{"compound": "cubic NaF(100) on a cubic BaF2(111) substrate, coincidence cell 3", "method": "ML-r2SCAN+rVV10", "remark": "this method failed a lab check", "work of separation [J/m²]": 0.33}
{"compound": "cubic Na(110) on an orthorhombic TaNi3(010) substrate", "method": "ML-r2SCAN+rVV10", "remark": "this method failed a lab check", "work of separation [J/m²]": 1.76}
{"compound": "Fm-3m PbS(111) on P42/nmc ZrO2(101)", "method": "ML-r2SCAN+rVV10", "remark": "this method failed a lab check", "work of separation [J/m²]": 0.32}
{"compound": "TiSi2(001) [Fddd] on a hexagonal SrTa4O11(11-22) substrate", "method": "ML-r2SCAN+rVV10", "remark": "this method failed a lab check", "work of separation [J/m²]": 1.48}
{"compound": "P6/mmm YCu5(11-21) on C2/c Ba2ZnO3(001)", "method": "ML-r2SCAN+rVV10", "remark": "this method failed a lab check", "work of separation [J/m²]": 1.44}
{"compound": "P4/nmm Ba2OTe(001) on I-42d CuInS2(110), fit 2", "method": "ML-r2SCAN+rVV10", "remark": "this method failed a lab check", "work of separation [J/m²]": 0.46}
{"compound": "cubic LaPb3(111) on a cubic Li2S(111) substrate", "method": "ML-r2SCAN+rVV10", "remark": "this method failed a lab check", "work of separation [J/m²]": 0.46}
{"compound": "P4/mmm K2PtCl4(100) on Fm-3m Fe3Si(110)", "method": "ML-r2SCAN+rVV10", "remark": "this method failed a lab check", "work of separation [J/m²]": 0.38}